Approximate values from a learned model (not simulated directly).

Calculations on Sr$_6$ZnGa$_2$ [Immm] with ML-r2SCAN meta-GGA yield a bulk resistivity times mean free path along the axis where the product is largest of 64 ×10⁻¹⁶ Ω m². Calculations on CdRh$_3$(SO$_4$)$_6$ [R3] with ML-r²SCAN+U yield an elastic modulus c$_{44}$ of 40.9 GPa. Calculations on C$_{15}$H$_8$Hf$_2$OP [P2$_1$] with ML-HSE06 hybrid DFT yield a predicted fundamental gap including spin–orbit effects of 2.65 eV. Calculations on Sb2S3 [Pmma] with ML-r²SCAN+rVV10 yield a V/N of 25.4 A^3/atom. With ML-r²SCAN+rVV10 shifted to the HSE06 gap, we obtain for Ba$_6$N$_3$H$_2$Br [P$\bar{3}$m1] a refractive index at 589 nm for light polarized along c of 2.61. With ML-r2SCAN meta-GGA, we obtain for Co$_3$Ta [P4/mmm] an unscreened plasma energy (minimum over polarisation directions) of 3.53 eV. Calculations on La$_2$CoSnN [P3m1] with ML-r2SCAN meta-GGA yield a charge-current spin polarization P$_j$ of 6 %. Calculations on Fe3Cu6Ni20Ag2Ru [I4/mmm] with ML-r2SCAN meta-GGA yield a V/N of 11.3 A^3/atom.